Please note that all values here are machine-learned estimates of the indicated method's results, not actual calculations or measurements. Some random noise has been added.

For the relaxed separation work for the Bi(0001)/zircon-structured ZrSiO₄(101) junction incorporating Al at an areal density of 9.5 nm^-2 (remark: not checked against measurements), the ML-predicted r2SCAN value is 0.83 J m⁻².
In the case of the interface between CuAu(101) and calcium hexaboride-structured YB₆(111) containing 0.39 ML of Zr (remark: not checked against measurements), the work of separation from ML-predicted r2SCAN is 2.2 J m⁻².
System: Bi(0001) on Ga₂O₃(100) (β-gallia type) with 13.3 atoms/nm² of N trapped beneath the film (remark: not checked against measurements); functional: ML-predicted r2SCAN; work of separation (relaxed, with the impurity staying on whichever surface gives the lower energy): 0.0 J m⁻².
For the separation energy per unit area (after relaxation, impurity kept on the side that minimizes the energy) for the Cu(111)/rutile-structured IrO₂(101) interface with N at a coverage of 0.44 ML (remark: this method has passed no lab check, and failed one on pairs that react), the ML-predicted r2SCAN+rVV10 value is about 1.3 J m⁻².
The relaxed film-substrate work of separation obtained with ML-predicted r2SCAN+rVV10 for Au(111) on fluorite-structured SrF₂(111) with H at an areal density of 6.0 nm^-2 trapped beneath the film (remark: this method failed a lab check: a work of adhesion's change between two substrates) is 0.4 J m⁻².
For Rh(001) on ZrO₂(100) (polar orthorhombic hafnia type) with H at a coverage of 0.62 ML trapped beneath the film (remark: this method failed a lab check: a work of adhesion's change between two substrates), the relaxed separation work (lower of the values for leaving the impurity on the film or on the substrate) expected from ML-predicted r2SCAN+rVV10 is 1.4 J m⁻².
As for Ga(010) bonded to molybdenum disilicide-structured WSi₂(101) with 1.4e15 Ti atoms per square centimetre in between (remark: this method has passed no lab check, and failed one on pairs that react), the relaxed work of adhesion with ML-predicted r2SCAN+rVV10 comes out at about 4.0 J m⁻².
Question: For Pt(001) on O-terminated delafossite-structured PdCoO₂(0001) with 8.5 atoms/nm² of Cl trapped beneath the film (remark: this method has passed no lab check, and failed one on pairs that react), what is the relaxed separation work in ML-predicted r2SCAN+rVV10? Answer: 0.48 J m⁻².
Q: What is the ML-predicted r2SCAN+rVV10 relaxed separation energy per unit area for the Ag(111)-on-W-terminated tungsten carbide-structured WC(0001) interface carrying C at 11.7 atoms per nm² (remark: this method has passed no lab check, and failed one on pairs that react)? A: 1.9 J m⁻².
The relaxed separation work (lower of the values for leaving the impurity on the film or on the substrate) for the Co(0001)/Pt-terminated delafossite-structured PtCoO₂(0001) interface with O at a coverage of 1/3 ML (remark: this method has passed no lab check, and failed one on pairs that react), according to ML-predicted r2SCAN+rVV10, is 3.3 J m⁻².
We consider an interface holding 1/4 ML of H between Au(111) and Sr-terminated cubic perovskite-structured SrVO₃(001) (remark: this method has passed no lab check, and failed one on pairs that react), for which the ML-predicted r2SCAN+rVV10 separation energy per unit area (after relaxation, impurity kept on the side that minimizes the energy) is about 1.13 J m⁻².
The relaxed separation work (lower of the values for leaving the impurity on the film or on the substrate) that ML-predicted r2SCAN assigns to a film of Mo(110) on Si-terminated FeSi-structured CoSi(111) with Si at a coverage of 0.14 ML at the interface (remark: not checked against measurements) is 3.53 J m⁻².
We report the ML-predicted r2SCAN+rVV10 impurity-modified work of separation for the interface between Mo(110) and ζ-Fe2N-structured W₂C(111) containing an amount of H equivalent to 0.86 ML (remark: this method has passed no lab check, and failed one on pairs that react) as 3.0 J m⁻².
